Estimates for ideal, clean interfaces

ML-r2SCAN+rVV10 run on Rh(001)/Ta3N5(011) interface (remark: this method failed its lab check) finished: interfacial cleavage energy = 2.57 J/m²
ML-r2SCAN+rVV10 run on P-3m1 Sc2C(0001) on P4mm BaTiO3(100) (remark: this method failed a lab check: work of separation) finished: work of separation (WoS) = 2.9 J/m²
ML-r2SCAN+rVV10 run on Zr(0001)/V2C(110) interface (remark: this method has passed no lab check, and failed one on pairs that react) finished: interfacial cleavage energy = 4.31 J/m²
ML-r2SCAN+rVV10 run on HoS(100)/TiC(100) stack finished: work of separation (WoS) = 1.4 J/m²
ML-r2SCAN+rVV10 run on ThTe(110)/AuSn(0001) stack finished: work of separation (WoS) = 2.01 J/m²
ML-r2SCAN+rVV10 run on MoP(0001)/TaC(100) stack finished: work of separation (WoS) = 3.94 J/m²
ML-r2SCAN+rVV10 run on TmAu(100)/RuO2(101) stack finished: work of separation (WoS) = 4.59 J/m²
ML-r2SCAN+rVV10 run on Cu2GeTe3(010)/DyCl3(021) stack (remark: this method failed a lab check: work of separation) finished: work of separation (WoS) = 0.14 J/m²
ML-r2SCAN+rVV10 run on ZnIn2Te4(100)/GaSb(100) stack finished: work of separation (WoS) = 1.06 J/m²
ML-r2SCAN+rVV10 run on cubic TaN(100)/TaP(001) stack finished: work of separation (WoS) = 3.4 J/m²
ML-r2SCAN+rVV10 run on Pnma PdSi(101) on Fm-3m CoSi2(111) finished: work of separation (WoS) = 2.28 J/m²
ML-r2SCAN+rVV10 run on LaZn(100)/KLaTe2(11-20) stack (remark: this method failed a lab check: work of separation) finished: work of separation (WoS) = 0.92 J/m²
ML-r2SCAN+rVV10 run on V(110)/AlN(10−10) interface (remark: this method failed its lab check) finished: interfacial cleavage energy = 3.11 J/m²
ML-r2SCAN+rVV10 run on InPS4(100)/Ge4As2Te7(0001) stack finished: work of separation (WoS) = 0.22 J/m²
ML-r2SCAN+rVV10 run on Ti2GaN(0001)/BaCu2S2(101) stack (remark: this method failed a lab check: work of separation) finished: work of separation (WoS) = 3.08 J/m²
ML-r2SCAN+rVV10 run on tetragonal MoO2(100)/TiSi2(010) (Cmcm) stack finished: work of separation (WoS) = 2.21 J/m²